Surrogate-model predictions

| compound | theory | remark | work of separation per unit area [J m-2] |
|---|---|---|---|
| film of hexagonal Ti2AlC (0001) on tetragonal ZnGa2Se4 (001) | ML-estimated r2SCAN+rVV10 | this method failed a lab check: work of separation | 3.52 |
| film of monoclinic InNbO4 (110) on trigonal SiO2 (10-10) | ML-estimated r2SCAN+rVV10 | - | 1.83 |
| film of hexagonal Be (10-10) on rhombohedral Sr2NBr (10-11) | ML-estimated r2SCAN+rVV10 | this method failed a lab check: work of separation | 0.78 |
| film of cubic Na (110) on cubic Mo3Ge (111) | ML-estimated r2SCAN+rVV10 | - | 1.45 |
| Pm-3m LaMg(111) on I4/mcm Mo5Si3(110) | ML-estimated r2SCAN+rVV10 | - | 2.6 |
| film of trigonal Mg4Nb2O9 (0001) on cubic PrN (100) | ML-estimated r2SCAN+rVV10 | - | 1.23 |
| Fm-3m Rh(100) on I4/m Ti4O5(001) | ML-estimated r2SCAN+rVV10 | - | 3.85 |
| film of hexagonal Pt2Si3 (10-10) on tetragonal MgGeP2 (001) | ML-estimated r2SCAN+rVV10 | this method failed a lab check: work of separation | 1.58 |